According to ML-r2SCAN, amorphous Sb22Ge25Se53 (remark: a learned potential made the glass) has a DC dielectric constant of 20.9.
At the ML-r2SCAN+U level, Be₂Hg₂NiO₅ (R3̄m) shows a bulk modulus of 136 GPa.
At the ML-HSE06 level, Al₃₂BiAs₃₁ (P4̄3m) shows a predicted band gap of 1.78 eV.
According to ML-r2SCAN, Y₅Sb₂Se₅ (I4/mmm) has an E_form of -1.86 eV per atom.
At the ML-HSE06 level, Zr₃MoN₆ (Pnma) shows a predicted band gap of 1.90 eV.
At the ML model of a dielectric-dependent hybrid + spin-orbit coupling level, the CaHfO₃–Sr₀.₅Pb₀.₅Sn₀.₇₅Ge₀.₂₅O₃ heterointerface grown on Ba₀.₅Pb₀.₅TiO₃(001) (remark: this method failed a lab check) shows a VBO (CaHfO₃ − Sr₀.₅Pb₀.₅Sn₀.₇₅Ge₀.₂₅O₃) of -0.84 eV.
According to ML-r2SCAN+rVV10, the interface between Zn(0001) and O-terminated PdCoO₂(0001) (remark: this method failed a lab check) has an ideal work of separation of 2.39 J m-2.
At the ML-r2SCAN level, RaHfO3 (Pnma) shows a bulk modulus of 157 GPa.
At the ML-r2SCAN+rVV10 level, the (301) surface of YZn2Au (Pnma) shows an E_vac − EF of 3.89 eV.
At the ML-r2SCAN level, ZrSn₁₅S₃₂ (R3̄m) shows a bulk modulus of 35.3 GPa.
At the ML-r2SCAN level, a (150) slab of Cs₂ReAs₂ (Cmcm) shows an ionization potential of 1.78 eV.
According to ML-r2SCAN+rVV10, Sr₅Mn₅O₁₃ (P4/m) has an E_form of -2.67 eV per atom.
At the ML-HSE06 + spin-orbit coupling level, In0.6875Ga0.3125P/AlAs0.875P0.125 on GaAs(001) (remark: this method failed a lab check) shows a CBO (AlAs₀.₈₇₅P₀.₁₂₅ − In₀.₆₈₇₅Ga₀.₃₁₂₅P) of 0.11 eV.
According to ML-PBEsol, a (112̄1) slab of HfIrSn (P6̄2m) has a surface energy per unit area of 1.47 J m-2.
At the ML-r2SCAN level, a (107) slab of Mg₂Sc₄Cu₃Rh₁₅ (I4mm) shows an E_vac − EF of 4.43 eV.
According to ML-r2SCAN, amorphous Fe91B9 (remark: a learned potential made the glass) has a density of 7.51 g/cm³.